compound & symmetry & theory & ionization potential [eV] \\
\hline
Ag$_2$CdGeS$_2$Se$_2$ (100) & C2 & ML-r²SCAN+rVV10 & 5.3 \\